Neural-network predictions for known or invented materials (not calculations).

[ML-r2SCAN+rVV10] P4/nmm NdOCl(001) on P4mm BaTiO3(100) (remark: this method failed a lab check): interface separation energy = 0.6 J m-2
[ML-r2SCAN+rVV10] orthorhombic Ag5SbS4(110) covered by cubic SiC2N4(110), coincidence cell 2 (remark: this method failed a lab check): interface separation energy = 0.4 J m-2
[ML-r2SCAN+rVV10] tetragonal SnO2(100) covered by fcc Al(111) (remark: this method failed a lab check): interface separation energy = 2.6 J m-2
[ML-r2SCAN+rVV10] orthorhombic BaZnF4(010) covered by Cu3Au-type PaIr3(111) (remark: this method failed a lab check): interface separation energy = 0.8 J m-2
[ML-r2SCAN+rVV10] cubic BaSnO3(110) covered by cubic RbCl(100), coincidence cell 4 (remark: this method failed a lab check): interface separation energy = 0.5 J m-2
[ML-r2SCAN+rVV10] fcc Co(100) covered by L12 HfIr3(100) (remark: this method failed a lab check): interface separation energy = 5.0 J m-2
[ML-r2SCAN+rVV10] rhombohedral Sr3P2O8(0001) covered by bcc Ta(100) (remark: this method failed a lab check): interface separation energy = 0.8 J m-2
[ML-r2SCAN+rVV10] cubic BaSnO3(100) covered by tetragonal CrO2(100), coincidence cell 2 (remark: this method failed a lab check): interface separation energy = 1.3 J m-2
[ML-r2SCAN+rVV10] I41/amd YPO4(110) on P-3m1 Sm2O2S(01-11) (remark: this method failed a lab check): interface separation energy = 0.9 J m-2
[ML-r2SCAN+rVV10] cubic CuI(110) covered by MAX-phase Ti2AlN(0001) (remark: this method failed a lab check): interface separation energy = 2.2 J m-2
[ML-r2SCAN+rVV10] Fm-3m Rh(100) on I4mm BaSrTi2O6(100) [perovskite (110)] (remark: this method failed a lab check): interface separation energy = 1.7 J m-2
[ML-r2SCAN+rVV10] Sr2PdF6(100) (Cmce) covered by cubic CsF(110), coincidence cell 2 (remark: this method failed a lab check): interface separation energy = 0.7 J m-2
[ML-r2SCAN+rVV10] InSe(0001) (P-6m2) covered by CsCl-type NdCd(111) (remark: this method failed a lab check): interface separation energy = 2.0 J m-2
[ML-r2SCAN+rVV10] monoclinic YTaO4(001) covered by cuprite Cu2O(110) (remark: this method failed a lab check): interface separation energy = 1.2 J m-2
[ML-r2SCAN+rVV10] perovskite CaSnO3(010) covered by antifluorite Ir2P(100) (remark: this method failed a lab check): interface separation energy = 2.7 J m-2
[ML-r2SCAN+rVV10] Immm CsS(011) on Fm-3m CeO2(111) (remark: this method failed a lab check): interface separation energy = 0.3 J m-2